However they are worded, all statements below give machine-learned estimates of the named method's results, not calculations or measurements. Some random noise has been added.

[ML-predicted HSE06] The binding energy (drop in energy from two distant neutral defects to one neutral pair) for the Co_i defect adjacent to the Ba_Ge substitutional defect in germanium is 1.81 eV.
[ML-predicted HSE06] The binding energy (energy released when two neutral defects form a neutral pair) for the nearest-neighbour pair of substitutional B on the Ge site and the Sb_Ge substitutional defect in Ge is 1.4 eV.
For the trapping energy (energy released when the neutral cluster binds one more neutral interstitial) of an interstitial Zn atom added to a monovacancy with four Se substituted in its first shell in Si (Fd-3m), ML-predicted HSE06 yields about 0.9 eV.
Q: What is the ML-predicted HSE06 neutral binding energy (referenced to the two isolated neutral defects, positive if pairing is favoured) for the 1NN complex of a single Sn atom replacing Ge with Zn at an interstitial site in germanium? A: about 0.5 eV.
Q: What is the ML-predicted HSE06 neutral-pair binding energy for a complex of the Li interstitial and Bi at a site normally held by Si at nearest-neighbour separation in SiGe, ordered as zinc blende (the real alloy is random)? A: -0.1 eV.
With the ML-predicted HSE06 functional, the pair stabilization energy (energy saved by combining two neutral defects into a neutral complex) for substitutional Au on the Ge site with C at an interstitial site as its nearest neighbour in Ge works out to about 0.7 eV.
At the ML-predicted HSE06 level, the pair stabilization energy (energy saved by combining two neutral defects into a neutral complex) for P occupying one Ge site immediately neighbouring a single C interstitial in SiGe, ordered as zinc blende (the real alloy is random) is 1.7 eV.
ML-predicted HSE06 predicts the neutral-state binding energy for Si with one Au atom in an interstitial position sitting right next to an interstitial Ti atom to be about 1.0 eV.
ML-predicted HSE06 predicts the interstitial binding energy (relative to the existing neutral cluster and a distant neutral interstitial, positive if bound) for an interstitial vanadium atom attached to a vacant site bordered by two Zn in substitutional positions in Si (Fd-3m) to be 2.5 eV.
